# Output of a DFT surrogate (not simulated directly)

1. PdKPS4 (P42/mnm): ML-r2SCAN+rVV10 and HSE06 static dielectric constant 5.62
2. CrP2 (Pnnm): ML-r2SCAN and r2SCAN+rVV10 static dielectric constant 23.5
3. TiLi2S3 (C2/c): ML-r2SCAN and r2SCAN+rVV10 static dielectric constant 44.8
4. Ni3Cs2F8 (C2/m): ML-r2SCAN+U+rVV10 and HSE06 static dielectric constant 5.13
5. Ag2NbO3F (C2/c): ML-DFT (r2SCAN) static dielectric constant 19.7
6. ZrSr9O11 (P4): ML-r2SCAN and r2SCAN+rVV10 static dielectric constant 16.1
7. CdMgGe2P4 (I-4): ML-r2SCANh static dielectric constant 11.1
8. BaGdMnNbO6 (Pc): ML-r2SCAN+U and HSE06 static dielectric constant 31.5
9. InBi3S6 (R3m): ML-r2SCAN and r2SCAN+rVV10 static dielectric constant 46.8
10. Ba3In2P4 (Pnma): ML-HSEsol static dielectric constant 19.0
11. AlNa3O3 (P-1): ML-DFT (r2SCAN) static dielectric constant 6.6
12. V2Cd2BaO8 (I41/acd): ML-r2SCAN+U and HSE06 static dielectric constant 13.3
13. Bi4Au3Sm3 (I-43d): ML-r2SCAN and r2SCAN+rVV10 static dielectric constant 33.8
14. CaBa2TeO6 (R-3): ML-hybrid DFT (HSE06) static dielectric constant 17.1
15. W2CoYO8 (P2): ML-r2SCAN+U and HSE06 static dielectric constant 19.8
16. W8Sb16O47Se (P1): ML-DFT (r2SCAN) static dielectric constant 35.7
17. Zn2SrCdO2Te2 (P3m1): ML-DFT (r2SCAN) static dielectric constant 11.2
18. V2SrO6 (P-31m): ML-DFT (r2SCAN) static dielectric constant 45.3
19. Mn3Ba4B4HS12O2 (C2/m): ML-r2SCAN+U and HSE06 static dielectric constant 10.6
20. PtBr2F2 (P21/c): ML-r2SCAN and r2SCAN+rVV10 static dielectric constant 6.9
21. AuAlTe2 (Ibam): ML-r2SCAN and r2SCAN+rVV10 static dielectric constant 10.0
22. BaAu2GeS4 (I222): ML-r2SCAN and r2SCAN+rVV10 static dielectric constant 11.6
23. MnSe2O5 (C2/c): ML-r2SCAN+U and HSE06 static dielectric constant 9.3
24. NiPVO6 (P3m1): ML-r2SCAN, with HSE06's ε∞ static dielectric constant 18.7
25. CuBiTe2 (C2/m): ML-DFT (r2SCAN) static dielectric constant 62.3
26. TiAg3NaS4 (P-43m): ML-r2SCAN and r2SCAN+rVV10 static dielectric constant 6.24
27. Ti2BaO5 (Pnma): ML-r2SCANh static dielectric constant 18.4
28. Fe2Si2O7 (P21/c): ML-r2SCAN, with HSE06's ε∞ static dielectric constant 10.3
29. MnSnO3 (R-3c): ML-r2SCAN+U and HSE06 static dielectric constant 16.4
30. LiCoSO4Br (P-1): ML-r2SCAN+U and HSE06 static dielectric constant 6.6
31. TiAl5Sc3MgO15 (C2/m): ML-DFT (r2SCAN) static dielectric constant 15.2
32. PdAsP (Cc): ML-DFT (r2SCAN) static dielectric constant 26.7